crystal, space group, case, theory, remark, result
tetragonal Ti5ThN4, "I4/m, tetragonal", -, ML-r2SCAN meta-GGA, -, intrinsic resistivity at 300 K 46.1 μΩ cm
orthorhombic LaRh4Ge3P9, "Pna2_1, orthorhombic", temperature: 300, ML-r2SCAN meta-GGA, -, r2SCAN-BTE orientationally averaged lattice thermal conductivity at 300 K in the isotopically pure limit 10.3 W m-1 K-1
bilayer ThTe2I2, -, -, ML-r2SCAN+rVV10, this method failed a lab check, energy per unit area required to separate the layers 0.214 J m⁻²
monoclinic CsLaSiSe4, "P2_1, monoclinic", "(100)-oriented surface, from the bulk band edges", ML-r2SCAN meta-GGA, -, ionization potential 4.51 eV